Machine-learning estimates, not calculations

monoclinic IGZO (InGaZnO4) (P2/m, monoclinic), complex formed by beryllium on the indium site and germanium on the indium site, an ordered alloy by ML-predicted HSE06 -> binding energy ((Be_In-Ge_In)^{2+} from Be_In^{+} + Ge_In^{+}, isolated defects minus complex) -0.04 eV
θ-aluminum oxide, interstitial molybdenum (Mo_i) diffusion, charge state 0 by ML-r2SCAN -> migration barrier 0.59 eV
zincblende gallium(III) phosphide (F-43m, cubic), complex formed by lutetium on the gallium site and cobalt at an interstitial site by surrogate HSE06 -> binding energy ((Lu_Ga-Co_i)^{0} from Lu_Ga^{0} + Co_i^{0}, isolated defects minus complex) 0.21 eV
diamond cubic silicon (Fd-3m, cubic), complex formed by cobalt on a lattice site and germanium on a lattice site by ML-estimated HSE06 -> binding energy (neutral defects, isolated defects minus complex) 0.04 eV
β-silicon nitride, complex formed by carbon on the nitrogen site and indium on the silicon site by estimated HSE06 -> binding energy (Fermi energy at mid-gap, isolated defects minus complex) -0.84 eV
monoclinic hafnia (P2_1/c, monoclinic), complex formed by niobium on the hafnium site and lithium at an interstitial site by ML-predicted HSE06 (remark: shallow levels aren't counted) -> charge-state transition level (-/0) referenced to the VBM 5.6 eV
β-Ga2O3 (C2/m), Cd on Ga's site next to interstitial Li by surrogate HSE06 -> binding energy (neutral defects, isolated defects minus complex) 3.89 eV
rocksalt magnesia, complex formed by aluminum on the magnesium site and interstitial oxygen by ML-HSE06 -> binding energy (Fermi energy at the conduction band edge, isolated defects minus complex) 1.24 eV
orthorhombic disilicon dinitride oxide (Si2N2O) (Cmc2_1, orthorhombic), complex formed by silver on the silicon site and an oxygen monovacancy by ML-predicted HSE06 (remark: shallow levels aren't counted) -> charge-state transition level (2-/-) under the CBM 3.31 eV
bixbyite indium(III) oxide (Ia-3, cubic), complex formed by fluorine at an interstitial site and iron at an interstitial site by ML-predicted HSE06 -> binding energy (neutral defects, isolated defects minus complex) 2.22 eV
monoclinic zirconium dioxide (P2_1/c, monoclinic), complex formed by titanium on the zirconium site and titanium on the zirconium site by ML-predicted HSE06 (remark: shallow levels aren't counted) -> charge-state transition level (+/2+) referenced to the VBM 0.25 eV
wurtzite gallium(III) nitride (P6_3mc, hexagonal), complex formed by carbon on the gallium site and carbon at an interstitial site by ML-predicted HSE06 (remark: shallow levels aren't counted) -> charge-state transition level (-/0) referenced to the VBM 3.17 eV
hafnon (hafnium orthosilicate), complex formed by scandium on the hafnium site and a hafnium monovacancy by estimated HSE06 (remark: shallow levels aren't counted) -> charge-state transition level (3-/-) under the CBM 5.22 eV
c-boron nitride, complex formed by gallium on the boron site and interstitial nitrogen by estimated HSE06 (remark: shallow levels aren't counted) -> charge-state transition level (0/+) referenced to the VBM 1.74 eV
wurtzite AlN (P63mc), vacancy of Al next to a vacancy of Al by estimated HSE06 -> binding energy (neutral defects, isolated defects minus complex) 0.84 eV
CaF2 (Fm-3m), Li on Ca's site next to interstitial F by estimated HSE06 -> binding energy ((Li_Ca-F_i)^{0} from Li_Ca^{0} + F_i^{0}, isolated defects minus complex) 1.16 eV